Compound & Method & Remark & Threshold shift [V] \\
\hline
amorphous SiO2/HfO2 with an oxide layer of 75% Sc and 25% Nd & ML-DFT-r2SCAN & a learned potential made the glass; this method failed a lab check; the HfO2 is largely crystalline & -0.256 \\
a-SiO$_{2}$/(Ba,Nd)O$_{x}$/a-HfO$_{2}$ (Ba:Nd = 75:25 in the interlayer) & ML-DFT-r2SCAN & a learned potential made the glass; this method failed a lab check; the HfO2 is largely crystalline & -1.200 \\
a-SiO$_{2}$/(Li,Y)O$_{x}$/a-HfO$_{2}$ (Li:Y = 50:50 in the interlayer) & ML-DFT-r2SCAN & a learned potential made the glass; this method failed a lab check; the HfO2 is largely crystalline & -0.668 \\
amorphous SiO2/HfO2 with an oxide layer of 75% Rb and 25% Gd & ML-DFT-r2SCAN & a learned potential made the glass; this method failed a lab check; the HfO2 is largely crystalline & -1.721 \\
a-SiO$_{2}$/(Pm,Be)O$_{x}$/a-HfO$_{2}$ (Pm:Be = 75:25 in the interlayer) & ML-DFT-r2SCAN & a learned potential made the glass; this method failed a lab check; the HfO2 is largely crystalline & -0.442 \\
a-SiO$_{2}$/(Be,Tc)O$_{x}$/a-HfO$_{2}$ (Be:Tc = 75:25 in the interlayer) & ML-DFT-r2SCAN & a learned potential made the glass; this method failed a lab check; the HfO2 is largely crystalline & -0.003 \\
a-SiO$_{2}$/(Ge,Sn)O$_{x}$/a-HfO$_{2}$ (Ge:Sn = 50:50 in the interlayer) & ML-DFT-r2SCAN & a learned potential made the glass; this method failed a lab check; the HfO2 is largely crystalline & -0.062 \\
amorphous SiO2/HfO2 with an oxide layer of Pm & ML-DFT-r2SCAN & a learned potential made the glass; this method failed a lab check; the HfO2 is largely crystalline & -0.546 \\
amorphous SiO2/HfO2 with an oxide layer of 75% Al and 25% Mo & ML-DFT-r2SCAN & a learned potential made the glass; this method failed a lab check; the HfO2 is largely crystalline & 0.130 \\
TaO_x-inserted amorphous SiO$_{2}$/HfO$_{2}$ at a cation dose of 3.6×10¹⁴ cm⁻² & ML-DFT-r2SCAN & a learned potential made the glass; this method failed a lab check; the HfO2 is largely crystalline & -0.220 \\
amorphous SiO2/HfO2 with an oxide layer of 75% Sm and 25% La & ML-DFT-r2SCAN & a learned potential made the glass; this method failed a lab check; the HfO2 is largely crystalline & -0.537 \\
RaO_x-inserted amorphous SiO$_{2}$/HfO$_{2}$ at a cation dose of 3.6×10¹⁴ cm⁻² & ML-DFT-r2SCAN & a learned potential made the glass; this method failed a lab check; the HfO2 is largely crystalline & -1.120 \\